Surrogate-model predictions

crystal & theory & remark & result \\
\hline
Ru (10-11) on top of Hf₂Si (211) & ML-predicted r²SCAN+rVV10 & - & work of separation per unit area 5.23 J m-2 \\
YB₄ (001) on top of tetragonal HfO₂ (001) & ML-predicted r²SCAN+rVV10 & this method failed a lab check: work of separation & work of separation per unit area 2.08 J m-2 \\
NbAs (001) on top of CuRhO₂ (01-12) & ML-predicted r²SCAN+rVV10 & this method failed a lab check: work of separation & work of separation per unit area 3.79 J m-2 \\
R-3c TeO3(01-12) on Pnma Sr3SiO(010) & ML-predicted r²SCAN+rVV10 & - & work of separation per unit area 5.09 J m-2 \\
Ni₃C (01-12) on top of GeS (100) & ML-predicted r²SCAN+rVV10 & this method failed a lab check: work of separation & work of separation per unit area 2.57 J m-2 \\
Rh (111) on top of W₂B (211) & ML-predicted r²SCAN+rVV10 & - & work of separation per unit area 5.7 J m-2 \\
AlB₂ (0001) on top of V₃Sb (111) & ML-predicted r²SCAN+rVV10 & - & work of separation per unit area 4.14 J m-2 \\
Cmce CoGe2(110) on P213 CoSi(111) & ML-predicted r²SCAN+rVV10 & - & work of separation per unit area 3.53 J m-2 \\
WC (10-10) on top of Ba₂ZnBi₂ (010) & ML-predicted r²SCAN+rVV10 & this method failed a lab check: work of separation & work of separation per unit area 1.26 J m-2 \\
InTe (100) on top of CuInTe₂ (001) & ML-predicted r²SCAN+rVV10 & this method failed a lab check: work of separation & work of separation per unit area 0.65 J m-2 \\
Ta₂N (0001) on top of MoSe₂ (0001) & ML-predicted r²SCAN+rVV10 & this method failed a lab check: work of separation & work of separation per unit area 1.63 J m-2 \\
Pmmn TaNi3(010) on Pnma ZrGe(110) & ML-predicted r²SCAN+rVV10 & - & work of separation per unit area 3.74 J m-2 \\
Hf₂Te (001) on top of YNiSb (110) & ML-predicted r²SCAN+rVV10 & this method failed a lab check: work of separation & work of separation per unit area 1.33 J m-2 \\
Ta₂C (01-11) on top of AuZn (110) & ML-predicted r²SCAN+rVV10 & - & work of separation per unit area 2.81 J m-2 \\
AcH₂ (110) on top of Ir₃Ge₇ (110) & ML-predicted r²SCAN+rVV10 & - & work of separation per unit area 2.03 J m-2 \\
P42/mnm MoO2(101) on P-6m2 TaN(11-20) & ML-predicted r²SCAN+rVV10 & - & work of separation per unit area 3.71 J m-2 \\
HoRh (100) on top of BaTiF₆ (01-12) & ML-predicted r²SCAN+rVV10 & this method failed a lab check: work of separation & work of separation per unit area 1.48 J m-2 \\
Ti₆Ge₅ (110) on top of YPt₂ (111) & ML-predicted r²SCAN+rVV10 & - & work of separation per unit area 3.67 J m-2 \\
P-421c Pd4Se(001) on Pm-3n V3Sb(100) & ML-predicted r²SCAN+rVV10 & - & work of separation per unit area 4.33 J m-2 \\
Pd (001) in contact with K-ended cubic perovskite-structured KMgF₃ (001) & ML-predicted r²SCAN+rVV10 & this method failed a lab check: a work of adhesion's change between two substrates & interface separation energy 0.42 J m-2 \\
Ti₃SiC₂ (0001) on top of Cu₃Ge (001) & ML-predicted r²SCAN+rVV10 & - & work of separation per unit area 4.01 J m-2 \\
Nb₅Si₃ (110) on top of PtSe₂ (0001) & ML-predicted r²SCAN+rVV10 & - & work of separation per unit area 2.26 J m-2 \\
Pm-3m MgPd(100) on Fm-3m CoSi2(111) & ML-predicted r²SCAN+rVV10 & - & work of separation per unit area 3.43 J m-2 \\
Pt (111) on top of La₂Pd₂O₅ (110) & ML-predicted r²SCAN+rVV10 & this method failed a lab check: work of separation & work of separation per unit area 1.95 J m-2 \\
Ru₂Si (010) on top of GaP (110) & ML-predicted r²SCAN+rVV10 & this method failed a lab check: work of separation & work of separation per unit area 2.79 J m-2 \\
Ni₃P (101) on top of Hf₃AlN (010) & ML-predicted r²SCAN+rVV10 & - & work of separation per unit area 4.67 J m-2 \\
NiAl (111) on top of InP (111)B & ML-predicted r²SCAN+rVV10 & this method failed a lab check: work of separation & work of separation per unit area 2.69 J m-2 \\
trigonal GeO₂ (10-10) on top of TiO₂ (101) [I4₁/amd] & ML-predicted r²SCAN+rVV10 & - & work of separation per unit area 2.06 J m-2 \\
AlB2-type YSi₂ (11-20) on top of RbYS₂ (0001) & ML-predicted r²SCAN+rVV10 & this method failed a lab check: work of separation & work of separation per unit area 0.3 J m-2 \\